Si0.9Mg0.1O1.16N0.5/GaN stack
functional: ML-r²SCAN with hybrid band edges
remark: a learned potential made the glass; this method failed a lab check
electron barrier: 3.2 eV

Ti5InPdC3 (R3m, rhombohedral)
functional: ML-PBEsol
bulk modulus: 169 GPa

SrCo2As2 (I4/mmm, tetragonal)
functional: ML-r2SCAN
mean linear thermal expansion at 300 K: 14 ppm/K

ScSeO4 (Pc, monoclinic), scandium self-interstitial (Sc(i))
functional: ML-HSE06
remark: further charges may be stable
transition level above valence band (+1/0): 3.2 eV